Machine-learning estimates for possibly hypothetical materials (not simulated directly):

Compound; Method; Schottky barrier Φn [eV]
CuZn(110) on top of C(001) (diamond type); ML-r2SCAN+rVV10 with HSE06 band edges; 4.53
K(110) on top of Ga₂O₃(100) (β-gallia type); ML-r2SCAN+rVV10 with HSE06 band edges; -0.31
Cr(110) on BaWO4(001) (scheelite structure); ML-r2SCAN+rVV10 with HSE06 band edges; 1.50
Re(0001) on PbF2(111) (fluorite structure); ML-r2SCAN+rVV10 with HSE06 band edges; 2.32
Cr(110) on top of ilmenite-type MgTiO₃(101̄4); ML-r2SCAN+rVV10 with HSE06 band edges; 0.83
Hf(0001) on CaMoO4(112) (scheelite structure); ML-r2SCAN+rVV10 with HSE06 band edges; 0.55
Au(001) on top of thortveitite-type Y₂Si₂O₇(111); ML-r2SCAN+rVV10 with HSE06 band edges; 3.23
Pd(001) on top of rutile-type ZnF₂(110); ML-r2SCAN+rVV10 with HSE06 band edges; 1.85
Cd(0001) on Sr2TiO4(001) (K2NiF4 structure); ML-r2SCAN+rVV10 with HSE06 band edges; 0.87
Cr(110) on top of GeO₂(110) (rutile type); ML-r2SCAN+rVV10 with HSE06 band edges; 0.67
Al(111) on top of fluorite-type SrF₂(111); ML-r2SCAN+rVV10 with HSE06 band edges; 2.43
CuPd(110) on MgAl2O4(001) (spinel structure); ML-r2SCAN+rVV10 with HSE06 band edges; 3.58
W(110) on top of litharge-type PbO(001); ML-r2SCAN+rVV10 with HSE06 band edges; 0.64
Sb(0001) on top of zabuyelite-type Li₂CO₃(001); ML-r2SCAN+rVV10 with HSE06 band edges; 4.08
Hf(0001) on HfSiO4(101) (zircon structure); ML-r2SCAN+rVV10 with HSE06 band edges; 2.57
Pd(111) on top of spinel-type ZnAl₂O₄(001); ML-r2SCAN+rVV10 with HSE06 band edges; 3.15
Al(001) on top of spinel-type MgGa₂O₄(001); ML-r2SCAN+rVV10 with HSE06 band edges; 0.70
Al(001) on top of orthorhombic perovskite-type SrHfO₃(001); ML-r2SCAN+rVV10 with HSE06 band edges; 1.30
Os(0001) on top of orthorhombic perovskite-type LaScO₃(100); ML-r2SCAN+rVV10 with HSE06 band edges; 2.49
Os(0001) on top of calcite-type CaCO₃(101̄4); ML-r2SCAN+rVV10 with HSE06 band edges; 3.86
CuZn(110) on La2O3(0001) (A-type sesquioxide structure); ML-r2SCAN+rVV10 with HSE06 band edges; 2.38
Zn(0001) on top of orthorhombic perovskite-type LaScO₃(010); ML-r2SCAN+rVV10 with HSE06 band edges; 2.55
NiAl(110) on top of Al₂O₃(0001) (corundum type); ML-r2SCAN+rVV10 with HSE06 band edges; 4.75
Al(111) on top of wurtzite-type BeO(112̄0); ML-r2SCAN+rVV10 with HSE06 band edges; 4.39